Surrogate-model predictions

surrogate r2SCAN+rVV10 gives Fm-3m La(100) on Cmcm TiSi2(010) an ideal work of separation of 2.8 J/m².
surrogate r2SCAN+rVV10 gives P4132 Ta3Al2C(110) on P21/c Ba3As14(010) (remark: this method failed a lab check: work of separation) an ideal work of separation of 2.2 J/m².